InSiSe3 (space group C2/m), point defect F_{Se}, under the most favorable growth conditions for the defect; ML-r²SCAN+rVV10 with HSE06 band edges (remark: further charges may be stable); formation energy with Fermi level at valence band top (charge 0): 1.15 eV
LaYPdZn (space group Amm2); ML-r2SCAN meta-GGA; interband ε2 (1.25 eV): 28.4